Learned estimates of DFT results for real and hypothetical materials:

Within ML-r2SCAN+U shifted to the HSE06 gap, triclinic Mn2 O12 Pr2 Sn1 Ti1 Y2 (P1, triclinic) is found to have a direct optical absorption onset E_onset at 10 μm⁻¹ of 3.57 eV.